| Formula | Symmetry | System | Method | Remark | Result |
|---|---|---|---|---|---|
| body-centered tetragonal In(001) deposited on tetragonal SnO2(100), lattice match 3 | - | - | ML-r²SCAN+rVV10 with HSE06 band edges | this method failed a lab check | n-type barrier height -0.50 eV |
| CaSc2Te4 | I-42d, tetragonal | - | ML-r²SCAN+rVV10 | - | predicted band-gap energy 0.90 eV |
| Ni5Ga3–CdS(0001) interface | - | - | ML-DFT-r2SCAN | - | interfacial energy σ 0.88 J/m² |
| Rh2P–In2AsP(001) interface | - | - | ML-DFT-r2SCAN | - | interfacial energy σ 0.90 J/m² |
| a-Zn0.51Sn0.29In0.2O1.39 | - | - | ML-DFT-r2SCAN | a learned potential made the glass | static k value 14.8 |
| IrV2O5 | Cc, monoclinic | - | ML-r²SCAN+U | - | predicted band-gap energy 0.19 eV |
| TmMo(PO4)3 | R-3, rhombohedral | (40-41) slab | ML-DFT-r2SCAN | - | surface formation energy 0.80 J/m² |
| MgAl2C2 | Pnnm, orthorhombic | - | ML-DFT-r2SCAN | - | mean κ_lat at room temperature with no phonon–isotope scattering (r2SCAN phonon BTE) 19.6 W/m-K |
| Be3HgSe4 | Pmn2_1, orthorhombic | point defect Be_i, in the growth regime where the defect forms most readily | ML-r²SCAN+rVV10 with HSE06 band edges | further charges may be stable | formation energy for E_F in the middle of the band gap 2.87 eV |
| Ti2Ga2N | P-3m1, trigonal | point defect V_N^×, N-rich | ML-DFT-r2SCAN | - | E_f 3.78 eV |
| cubic PbS(110)/tetragonal Ba2PbO4(112) heterointerface, lattice match 2 | - | - | ML-r²SCAN+rVV10 with HSE06 band edges | - | VBO (film − the substrate) 2.28 eV |
| MgCaO2 | I-42d, tetragonal | - | ML-DD-RSH-CAM | - | predicted band-gap energy 6.99 eV |
| Rb5C12N20 | C2/m, monoclinic | (0 0 1) slab | ML-DFT-r2SCAN | - | workfunction 5.02 eV |
| CaLa4Co | P21/m | - | ML-DFT-r2SCAN | - | predicted band-gap energy 0.00 eV |
| ZrCu5–Ge(110) interface | - | - | ML-r²SCAN with HSE06 band edges | this method failed a lab check | n-type barrier height 0.43 eV |
| LaPdAuGe2 | P4/nmm, tetragonal | (1 0 0) slab | ML-DFT-r2SCAN | - | surface formation energy 1.08 J/m² |
| La6Cu8Be15 | Fm-3m, cubic | - | ML-DFT-r2SCAN | - | elastic shear modulus 38.3 GPa |
| Mn2Ga3 | P-3m1, trigonal | - | ML-DFT-r2SCAN | - | ρ(300 K) 35.2 micro-ohm cm |
| Sc3Al4Zn4 | Immm, orthorhombic | (0 1 1) slab | ML-DFT-r2SCAN | - | workfunction 3.95 eV |
| InZr4N3 | P6_3/mmc, hexagonal | - | ML-DFT-r2SCAN | - | ρ(300 K) 57 micro-ohm cm |
| SrGe–c-BN(110) interface | - | - | ML-DFT-r2SCAN | - | interfacial energy σ 3.01 J/m² |
| La2RhSbO7 | Imma | - | ML-DFT-HSE06 | - | predicted band-gap energy 2.28 eV |
| YMg2TaO6 | Pc, monoclinic | - | ML-DFT-r2SCAN | - | high-frequency dielectric constant ε_∞ (r2SCAN) 3.93 |
| Nb(110)/C(111) (diamond type) interface | - | - | ML-r²SCAN+rVV10 | this method failed a lab check | separation work 2.93 J/m² |
| MgPt2Al | Pccm, orthorhombic | (1 2 0) slab | ML-DFT-r2SCAN | - | workfunction 4.49 eV |
| Sr3GaAlGe2 | Imm2 | neutral Ge vacancy, Ge-rich | ML-DFT-r2SCAN | - | E_f 2.56 eV |
| BaRh3Pb2 | P6/mmm, hexagonal | - | ML-DFT-r2SCAN | - | E_f -0.28 eV per atom |
| Ca4PdAu | Pmn2_1, orthorhombic | - | ML-r²SCAN, quasi-harmonic to first order | - | mean linear thermal expansion coefficient at room temperature from r2SCAN 16.0 10⁻⁶/K |
| In5Te6 | C2/m, monoclinic | (0 0 1) slab | ML-r²SCAN+rVV10 | - | surface formation energy 0.40 J/m² |
| a-Nb0.9Zr0.1O2.45/GaN | - | - | ML-r²SCAN with hybrid band edges | a learned potential made the glass; this method failed a lab check | conduction band offset (CBO, the insulator relative to the semiconductor) 0.80 eV |
| BaBrF | P4/nmm, tetragonal | point defect V_Br | ML-DFT-HSE06 | further charges may be stable | (-1/0) defect level above the top of the valence band 5.73 eV |
| RbInSe3 | Cmc21 | (010) surface | ML-DFT-r2SCAN | - | E_vac − E_VBM 3.92 eV |